Estimated by a model fitted to DFT

At the surrogate r2SCAN level, the +2 state of Ti interstitial in ZnSe [F-43m] (zinc-blende) shows an activation energy for migration of 1.24 eV.
According to estimated HSE06, mobile interstitial Sb in charge state +3 in CaF2 [Fm-3m] (fluorite-type) has a long-range migration barrier of 2.11 eV.
At the estimated r2SCAN level, S on the Ta site paired with a Ta vacancy in rock-salt TaC shows a migration barrier of 4.82 eV.
At the ML-predicted DFT-HSE06 level, vanadium migration by the interstitial mechanism in SiC [P63mc] (4H, charge +1) shows a migration barrier of 3.01 eV.